Neural-network predictions for materials that may not exist.

When CaLa2Pt2(211) surface in P4/mbm, #127 is calculated with ML-PBEsol, the WF is 2.87 eV.
We ran ML-r2SCAN on VNi2 deposited on Ga2AsP(110) and found that its interface energy per unit area is 0.79 J/m².